Machine-learning estimates, not calculations

1. tetragonal Bi2OS2(001)/monoclinic Ba2TiO4(001) junction: estimated r²SCAN+rVV10 work of separation per unit area 0.55 J m⁻²
2. cubic V3Si(110)/cubic Li2Te(110) junction: estimated r²SCAN+rVV10 (remark: this method failed a lab check: work of separation) work of separation per unit area 1.37 J m⁻²
3. Pb(111)/Ta-terminated TaN(10−11) (tungsten carbide type) interface: estimated r²SCAN+rVV10 (remark: this method has passed no lab check, and failed one on pairs that react) interface separation energy 2.4 J m⁻²
4. cubic MgAg(111)/cubic HfIr3(100) junction: estimated r²SCAN+rVV10 work of separation per unit area 3.71 J m⁻²